Machine-learning estimates, not calculations

Crystal; Method; Remark; Result
cubic SrPd2(100) on top of L12 NbRh3(100); ML-estimated r²SCAN+rVV10; -; work per unit area to separate the interface into two free surfaces 3.61 J m-2
AgMg(110)/TiB(210) interface; ML-estimated r²SCAN+rVV10; this method has passed no lab check, and failed one on pairs that react; reversible work per unit area to separate the interface into two free surfaces 2.37 J m-2
Ir(111) on NiGe(011) (MnP structure); ML-estimated r²SCAN+rVV10; this method has passed no lab check, and failed one on pairs that react; reversible work per unit area to separate the interface into two free surfaces 3.11 J m-2
Rh(001) on MgO(001) (rock salt structure); ML-estimated r²SCAN+rVV10; this method failed a lab check: a work of adhesion's change between two substrates; reversible work per unit area to separate the interface into two free surfaces 1.18 J m-2
orthorhombic Cu3Sn(001) on top of hexagonal Cd(10-10); ML-estimated r²SCAN+rVV10; -; work per unit area to separate the interface into two free surfaces 1.51 J m-2
cubic GaAs(110) on top of orthorhombic CaH2(011); ML-estimated r²SCAN+rVV10; -; work per unit area to separate the interface into two free surfaces 1.1 J m-2
C2/m Ni3Sn4(100) on Cmc21 Bi2SiO5(110); ML-estimated r²SCAN+rVV10; this method failed a lab check: work of separation; work per unit area to separate the interface into two free surfaces 1.43 J m-2
P-3m1 MgI2(0001) on I41/amd ThCl4(101); ML-estimated r²SCAN+rVV10; -; work per unit area to separate the interface into two free surfaces 0.17 J m-2
orthorhombic CaTi2O4(001) on top of hexagonal HfB2(10-11); ML-estimated r²SCAN+rVV10; -; work per unit area to separate the interface into two free surfaces 2.05 J m-2
P21/c Co2Al9(011) on 4H SiC(0001)B; ML-estimated r²SCAN+rVV10; this method failed a lab check: work of separation; work per unit area to separate the interface into two free surfaces 3.29 J m-2
cubic HoTl(100) on top of tetragonal TiAl(110); ML-estimated r²SCAN+rVV10; -; work per unit area to separate the interface into two free surfaces 2.61 J m-2
hexagonal YCu5(11-21) on top of tetragonal Zr2Ni(110); ML-estimated r²SCAN+rVV10; -; work per unit area to separate the interface into two free surfaces 3.22 J m-2
hexagonal MoC(10-10) on top of monoclinic TaAs2(10-1); ML-estimated r²SCAN+rVV10; -; work per unit area to separate the interface into two free surfaces 1.97 J m-2
cubic Li2S(110) on top of mullite-type Bi2Al4O9(010); ML-estimated r²SCAN+rVV10; -; work per unit area to separate the interface into two free surfaces 0.44 J m-2
P63mc Ru7B3(11-20) on Pm-3m Ca3PN(110); ML-estimated r²SCAN+rVV10; this method failed a lab check: work of separation; work per unit area to separate the interface into two free surfaces 2.64 J m-2
NaCl-type ErAs(100) on top of anti-ThCr2Si2-type La2BiO2(101); ML-estimated r²SCAN+rVV10; -; work per unit area to separate the interface into two free surfaces 0.95 J m-2
tetragonal WO3(001) on top of tetragonal Cu2WS4(001); ML-estimated r²SCAN+rVV10; -; work per unit area to separate the interface into two free surfaces 0.25 J m-2
Pnma Ni2Ge(101) on Pnma Co2Si(101); ML-estimated r²SCAN+rVV10; -; work per unit area to separate the interface into two free surfaces 5.22 J m-2
Y(0001) on CoSi(001) (FeSi structure); ML-estimated r²SCAN+rVV10; this method has passed no lab check, and failed one on pairs that react; reversible work per unit area to separate the interface into two free surfaces 3.72 J m-2
I-42d CaGeN2(100) on P2/c ZnWO4(110); ML-estimated r²SCAN+rVV10; -; work per unit area to separate the interface into two free surfaces 2.95 J m-2
TiN(001) on B-ended ScB2(0001) (aluminium diboride structure); ML-estimated r²SCAN+rVV10; this method has passed no lab check, and failed one on pairs that react; reversible work per unit area to separate the interface into two free surfaces 2.64 J m-2
rhombohedral ZnTiO3(0001) on top of monoclinic ZnSiO3(100); ML-estimated r²SCAN+rVV10; -; work per unit area to separate the interface into two free surfaces 1.92 J m-2
In(101)/Zr-ended Zr2SnC(0001) interface; ML-estimated r²SCAN+rVV10; this method has passed no lab check, and failed one on pairs that react; reversible work per unit area to separate the interface into two free surfaces 3.13 J m-2
P-62m Pt2Ge(11-21) on I4/m Hf5Te4(110); ML-estimated r²SCAN+rVV10; -; work per unit area to separate the interface into two free surfaces 2.02 J m-2